Source of all values: a machine-learned model estimating the named method's output, not calculations or measurements. Some random noise has been added.

[ML-r2SCAN] The work of adhesion (energy per area to part the interface into relaxed surfaces, leaving the impurity where the energy is lower) for the Cu(001)/rock salt-type VN(110) stack with C at a dose of 4.2e14 cm^-2 between the layers (remark: not checked against measurements) is 2.0 J/m².
The predicted relaxed film-substrate work of separation for an overlayer of Hf(0001) on LiCl(001) (rock salt structure) with an amount of P equivalent to 0.60 ML at the buried interface (remark: not checked against measurements), using ML-r2SCAN, is about 0.3 J/m².
Method: ML-r2SCAN+rVV10; property: film-substrate work of separation (including relaxation, with the impurity remaining on the surface where it is more stable); structure: an interface holding 10.4 atoms of C per square nanometre between Ru(0001) and molybdite-type MoO3(100) (remark: this method failed a lab check: a work of adhesion's change between two substrates); value: 1.2 J/m2.
The film-substrate work of separation (including relaxation, with the impurity remaining on the surface where it is more stable) that ML-r2SCAN+rVV10 assigns to Sr(111) on CuAl2-type W2B(101) with H impurities at 4.1e14 cm⁻² where the two meet (remark: this method has passed no lab check, and failed one on pairs that react) is about 2.58 J/m2.
In the case of the interface between CuAu(101) and ZnF2(110) (rutile structure) containing B at a dose of 8.1e14 cm^-2 (remark: this method failed a lab check: a work of adhesion's change between two substrates), the work of separation from ML-r2SCAN+rVV10 is 0.63 J/m².
The ML-r2SCAN functional places the work of separation after relaxation for Si-ended V3Si(111) (A15 structure) covered first with 12.4 atoms of C per square nanometre and then with Ag(001) (remark: not checked against measurements) at 1.2 J/m².
The ML-r2SCAN result for the relaxed film-substrate work of separation of the Sn(100)/FeB-type TiSi(210) interface with 11.7 atoms/nm² of O (remark: not checked against measurements) is 0.3 J/m2.
Density functional theory with ML-r2SCAN+rVV10 puts the relaxed film-substrate work of separation for rhombohedral trifluoride-type AlF3(11-20) covered first with 1.2e15 S atoms per square centimetre and then with Ni(111) (remark: this method failed a lab check: a work of adhesion's change between two substrates) at 0.3 J/m².
The ML-r2SCAN+rVV10 relaxed work of adhesion for a film of Cu(111) on Fe2P-type Pd2Si(0001) with an amount of Al equivalent to 2/3 ML at the interface (remark: this method has passed no lab check, and failed one on pairs that react) is about 3.23 J/m2.
We consider an interface holding 4.9 Zr atoms per square nanometre between Rh(001) and O-ended delafossite-type PdCoO2(0001) (remark: not checked against measurements), for which the ML-r2SCAN relaxed film-substrate work of separation is about 3.8 J/m2.
The relaxed work of separation for the interface between Ag(111) and ZrN(001) (rock salt structure) containing 9.5e14 Mn atoms per square centimetre (remark: not checked against measurements), according to ML-r2SCAN, is 2.4 J/m2.
Going by ML-r2SCAN, the work of separation after relaxation for Ag(111) deposited over S at an areal density of 8.4 nm^-2 on tugarinovite-type MoO2(010) (remark: not checked against measurements) should be 0.3 J/m2.
Evaluating the relaxed work of separation (impurity left on the energetically preferred surface) for Au(001) in contact with rock salt-type MgO(001) across an interface containing 1.0e15 S atoms per square centimetre (remark: this method failed a lab check: a work of adhesion's change between two substrates) with ML-r2SCAN+rVV10 gives 0.72 J/m².
Next is an overlayer of Au(111) on fluorite-type NiSi2(110) with 1.3e15 Cl atoms per square centimetre at the buried interface (remark: not checked against measurements), where ML-r2SCAN puts the work of adhesion (energy per area to part the interface into relaxed surfaces, leaving the impurity where the energy is lower) at 0.6 J/m².
Question: For the Rh(001)/lithium niobate-type LiNbO3(11-20) boundary decorated with 1.3e15 P atoms per square centimetre (remark: this method failed a lab check: a work of adhesion's change between two substrates), what is the relaxed separation energy per unit area in ML-r2SCAN+rVV10? Answer: 0.46 J/m².
Modelling the Au(111)/Ti-ended aluminium diboride-type TiB2(0001) interface after the addition of a sheet density of 1.3e15 Al atoms per cm² (remark: not checked against measurements) with ML-r2SCAN, one finds that the relaxed adhesion energy (work per area to split the interface, minimized over which surface keeps the impurity) is about 2.45 J/m².
The ML-r2SCAN relaxed work of adhesion for Bi(0001) bonded to PtSi(111) (MnP structure) with 2.00 ML of Al in between (remark: not checked against measurements) is 0.6 J/m².
